Throughout this document, values are a machine-learned model's estimates of what the named functional would produce, not calculations or measurements. Some random noise has been added.

ML-predicted r2SCAN meta-GGA puts the work of separation (relaxed separated slabs minus the joined interface, per unit area, with the impurity on its preferred side) for the interface between Au(111) and PdSi(111) containing 12.8 atoms/nm² of sulfur (remark: not checked against measurements) at about 0.53 J m⁻².
For reference, the ML-predicted r2SCAN meta-GGA interfacial work of separation (both surfaces relaxed, impurity retained by the one that binds it more strongly) for the interface between Pd(001) and Sr-terminated SrHfO3(101) containing 3.0 atoms/nm² of carbon (remark: not checked against measurements) is 0.9 J m⁻².
Checked the ML-predicted r2SCAN meta-GGA work of adhesion (energy per area to part the interface into relaxed surfaces, leaving the impurity where the energy is lower) for the TiN(001)/MoSi2(001) boundary decorated with hydrogen at 7.3 atoms per nm² (remark: not checked against measurements) and got about 1.0 J m⁻².
We report the ML-predicted r2SCAN meta-GGA relaxed interfacial work of separation for the Cu(111)-on-ε-TaN-structured TaN(11-20) interface carrying 7.7 atoms/nm² of sulfur (remark: not checked against measurements) as about 0.1 J m⁻².
Density functional theory with ML-predicted r2SCAN meta-GGA puts the work of separation after relaxation for a layer of Ta(110) on a substrate of AlN(11-20) with silicon at a dose of 6.2e14 cm^-2 sandwiched between them (remark: not checked against measurements) at 1.93 J m⁻².
For a system consisting of a film of Mg(0001) on LaB6(111) with titanium at 2/3 monolayer coverage at the interface (remark: this method has passed no lab check, and failed one on pairs that react), the ML-predicted r2SCAN+rVV10 separation energy per unit area (after relaxation, impurity kept on the side that minimizes the energy) is 1.8 J m⁻².
Our ML-predicted r2SCAN meta-GGA estimate of the relaxed work of adhesion for Mo(110) in contact with NaCl(110) across an interface containing nitrogen at a coverage of 2/3 ML (remark: not checked against measurements) is about 0.3 J m⁻².
For TaN-terminated Ta2N(-12-11) coated with Sr(111), with sulfur at 3/4 monolayer coverage at the boundary (remark: this method has passed no lab check, and failed one on pairs that react), we find the ML-predicted r2SCAN+rVV10 impurity-modified work of separation to be 1.61 J m⁻².
We report the ML-predicted r2SCAN+rVV10 separation energy per unit area (after relaxation, impurity kept on the side that minimizes the energy) for a film of Cu(001) on ZnO(10-10) with a sheet density of 8.0e14 chlorine atoms per cm² at the interface (remark: this method failed a lab check: a work of adhesion's change between two substrates) as about 0.4 J m⁻².
Our ML-predicted r2SCAN meta-GGA estimate of the interfacial work of separation (both surfaces relaxed, impurity retained by the one that binds it more strongly) for Pb(111) deposited over sulfur at a dose of 4.1e14 cm^-2 on Ti-terminated Ti2AlC(0001) (remark: not checked against measurements) is 0.74 J m⁻².
At the ML-predicted r2SCAN meta-GGA level, the work of adhesion (energy per area to part the interface into relaxed surfaces, leaving the impurity where the energy is lower) for Ir(111) in contact with Ta2O5(111) across an interface containing sulfur at a dose of 4.0e14 cm^-2 (remark: not checked against measurements) is about 0.16 J m⁻².
In ML-predicted r2SCAN meta-GGA, the relaxed film-substrate work of separation associated with the In(101)/VC(110) interface after the addition of 8.3 atoms of magnesium per square nanometre (remark: not checked against measurements) is 1.2 J m⁻².
Note on the Rh(111)-on-BeAl2O4(100) interface carrying boron impurities at 6.2e14 cm⁻² (remark: not checked against measurements): relaxed work of separation (cost per unit area of detaching the film, with the impurity on the more favourable face) with ML-predicted r2SCAN meta-GGA is about 2.2 J m⁻².
Within the ML-predicted r2SCAN+rVV10 approximation, the relaxed work of adhesion for Cu(001) bonded to polar orthorhombic hafnia-structured HfO2(110) with 1.2e15 atoms/cm² of carbon in between (remark: this method failed a lab check: a work of adhesion's change between two substrates) takes the value about 0.65 J m⁻².
